Machine-learning estimates, not calculations

ML-r²SCAN+rVV10 predicts that orthorhombic Sb₂S₃(100) grown on monoclinic Cu₂SiSe₃(010) has a W_sep of 0.33 J/m².
ML-r²SCAN+rVV10 gives the ZrN(110)–Al(111) interface (remark: this method has passed no lab check, and failed one on pairs that react) a W_sep of 2.98 J/m².
ML-r²SCAN+rVV10 predicts that α-Ta(110) grown on C15 MgCu₂(100) has a W_sep of 3.38 J/m².
ML-r²SCAN+rVV10 gives CrB-type TaB(010) grown on cubic HoTl(111) a W_sep of 3.54 J/m².
ML-r²SCAN+rVV10 predicts that orthorhombic As₂O₅(100) grown on zinc-blende ZnTe(100) has a W_sep of 1.65 J/m².
ML-r²SCAN+rVV10 gives Fm-3m Al(111) on P6222 NbSi2(0001) a W_sep of 3.01 J/m².
ML-r²SCAN+rVV10 gives orthorhombic TaNi₃(001) grown on orthorhombic Ru₂Si(001) a W_sep of 5.15 J/m².
ML-r²SCAN+rVV10 gives fcc Cu(100) grown on rhombohedral KLaO₂(101̄4) (remark: this method failed a lab check: work of separation) a W_sep of 0.75 J/m².
ML-r²SCAN+rVV10 gives P212121 ZnO2H2(010) on P3121 GaPO4(0001) a W_sep of 2.23 J/m².
ML-r²SCAN+rVV10 predicts that cubic CaSe(100) grown on rhombohedral AlF₃(0001) has a W_sep of 0.37 J/m².
ML-r²SCAN+rVV10 gives monoclinic InTaO₄(111̄) grown on α-CdP₂(100) a W_sep of 0.51 J/m².
ML-r²SCAN+rVV10 gives Pm-3m Ti3InN(111) on P4/mbm V3B2(110) a W_sep of 4.88 J/m².